All values below are estimates from a machine-learned model of what the named method would give, not calculations or measurements. Some random noise has been added.

With the ML-predicted r²SCAN functional, the relaxed work of separation (cost per unit area of detaching the film, with the impurity on the more favourable face) for an overlayer of TiAl (101) on Ta2C (01-12) (anti-CdI2 type) with 8.8 sulfur atoms per square nanometre at the buried interface (remark: not checked against measurements) works out to about 2.1 J/m².
The ML-predicted r²SCAN functional places the segregation energy (negative when the best interface site is more stable than a site inside the semiconductor) for the Cr_i defect at the plane of contact between Nb3Au2 and Ge (111) (remark: an idealized interface) at about -2.56 eV.
If ML-predicted r²SCAN is used for the Co_i defect at the junction of amorphous Sc0.9Si0.1O1.55 and Ge (001) (remark: an idealized interface; a learned potential made the glass), the resulting minimum segregation energy (interface minus semiconductor interior, at the most favourable site) is -1.3 eV.
Checked the ML-predicted r²SCAN interfacial dopant segregation energy for substitutional bismuth at the amorphous ScTaO4/Si (001) interface (remark: an idealized interface; a learned potential made the glass) and got about -0.6 eV.
With the ML-predicted HSE functional, the association energy (> 0 is attractive) for neutral defects for the Ta_Cd-Hf_i associate in CdTe works out to 1.5 eV.
With the ML-predicted r²SCAN functional, the dopant segregation energy (best interface site relative to the semiconductor interior, negative if the interface is preferred) for one zinc atom in an interstitial position at the interface of Pd2Ge on Si (111) (remark: an idealized interface) works out to -2.1 eV.
ML-predicted HSE predicts the pair binding energy (neutral pair from neutral constituents, positive = bound) for a Ti-for-Si substitution adjacent to a Te-for-O substitution in zircon-type ZrSiO4 to be 1.7 eV.
The short answer is that the ML-predicted r²SCAN dopant segregation energy for Hf (hcp) on SiGe (001) with the lithium interstitial at the interface (remark: an idealized interface) is -0.58 eV.
ML-predicted HSE predicts the total vacancy-dopant binding energy for a vacancy with three P on neighbouring lattice sites in diamond cubic Si (remark: all defects neutral) to be 5.09 eV.
Evaluating the dopant segregation energy for an interface between LaSn3 (relaxed from COD 5910073) and Si (110) containing zinc substituting for Si (remark: an idealized interface) with ML-predicted r²SCAN gives -2.68 eV.
For the interfacial segregation energy (energy at the preferred interface site, taking the semiconductor interior as zero) of the Ta_i defect at the interface between amorphous HfTiO4 and Si (001) (remark: an idealized interface; a learned potential made the glass), ML-predicted r²SCAN yields about -0.4 eV.
Q: What is the ML-predicted HSE binding energy (positive if they attract) (between neutral defects) for the Ni_{Si}–Au_{i} center in zinc-blende SiGe (ordered alloy phase)? A: 1.7 eV.
ML-predicted r2SCAN+rVV10 predicts the relaxed interfacial work of separation for a film of Ag (001) on MgF2 (100) (rutile type) with hydrogen at a coverage of 0.80 ML at the interface (remark: this method failed a lab check: a work of adhesion's change between two substrates) to be about 0.2 J/m².
Estimated relaxed separation work (lower of the values for leaving the impurity on the film or on the substrate) for Nb-terminated Nb2AlC (0001) (211 MAX type) covered first with chlorine at a dose of 1.1e15 cm^-2 and then with Sn (100) (remark: this method has passed no lab check, and failed one on pairs that react) (ML-predicted r2SCAN+rVV10): about 0.38 J/m².
For Cr on Ge's site next to Sc on Si's site in zinc-blende SiGe (F-43m, an ordered alloy), the ML-predicted HSE association energy (positive = bound) for neutral defects is 1.77 eV.
For the Sb/Ge (001) interface with substitutional gallium on the Ge site (remark: an idealized interface), the segregation energy per atom (most stable interface position minus a position inside the semiconductor) expected from ML-predicted r²SCAN is -0.83 eV.
